Calculated results with some random noise added

Formula  System  Theory  Result
4H-SiC  F dopant on a C site paired with a N dopant on a C site  approximate HSE06  transition level above valence band (0/-1) 2.89 eV
sapphire (Al2O3)  Ga dopant on an Al site paired with a Ga dopant on an Al site  approximate HSE06  transition level above valence band (+1/0) -0.32 eV